Estimates for ideal, clean interfaces

1. dicalcium stannide (001) (Pnma) with a Ti2AlC (0001) (P63/mmc) overlayer: ML-r2SCAN+rVV10 (remark: this method failed a lab check: work of separation) work of separation 1.97 J/m²
2. P6/mmm YGa2(10-11) on P63/mmc Nb4AlC3(0001): ML-r2SCAN+rVV10 work of separation 3.38 J/m²
3. RbSmSe2 (10-14) (R-3m) with an alumina (11-23) (R-3c) overlayer: ML-r2SCAN+rVV10 work of separation 1.35 J/m²
4. holmium arsenide (100) (Fm-3m) with a NbGa3 (112) (I4/mmm) overlayer: ML-r2SCAN+rVV10 work of separation 1.51 J/m²